Neural-network predictions for real and hypothetical materials.

With ML-r²SCAN, we obtain for the (100) SrPt2Dy2 surface (space group P4/nmm) a work function of 2.99 eV.
Calculations on amorphous SiO2-TiO2 (molar ratio 50:50) with ML-r²SCAN (remark: a learned potential made the glass) yield a static dielectric constant of 9.4.